Estimated by a model fitted to DFT

crystal, space group, system, method, remark, result
4H-SiC, P63mc, P on C's site next to a vacancy of C, estimated HSE06, -, E_bind (positive = bound) for Fermi level at the valence band maximum -0.5 eV
m-hafnium oxide, -, B–H complex (B_{Hf}–Hᵢ), estimated HSE06, -, E_bind (positive = bound) for Fermi level in the middle of the gap 1.39 eV
alpha-alumina, R3̄c, missing O atom adjacent to vanadium at an interstitial site, ML-estimated HSE06, shallow levels aren't counted, (5+/4+) level relative to the valence band maximum 1.42 eV
ordered Hf₀.₅Zr₀.₅O₂, Pc, "vacancy–vacancy complex (v_{Zr}–v_{Zr}), ordered alloy structure", ML-predicted HSE06, shallow levels aren't counted, (4-/6-) level relative to the valence band maximum 2.48 eV
diamond cubic Si, Fd-3m, C on Si's site next to P on Si's site, surrogate HSE06, -, E_bind (positive = bound) for C_{Si}⁰ + P_{Si}¹⁺ + e⁻ -> (C_{Si}-P_{Si})⁰ -0.09 eV
β-gallium oxide, -, "migration of the Br_{O}–v_{O} pair, q = +1", estimated r2SCAN, -, migration barrier 3.74 eV
gallium arsenide, -, Co–Li complex (Coᵢ–Liᵢ), ML-predicted HSE06, -, E_bind (positive = bound) for Fermi level at the conduction band minimum -0.05 eV
alpha-quartz silica, -, C–Re complex (C_{Si}–Re_{Si}), ML-HSE06, -, E_bind (positive = bound) for C_{Si}⁰ + Re_{Si}¹⁻ -> (C_{Si}-Re_{Si})¹⁻ 1.31 eV
wurtzite GaN, P63mc, Li on Ga's site next to Nb on Ga's site, ML-estimated HSE06, -, E_bind (positive = bound) for Li_{Ga}²⁻ + Nb_{Ga}²⁺ -> (Li_{Ga}-Nb_{Ga})⁰ 2.25 eV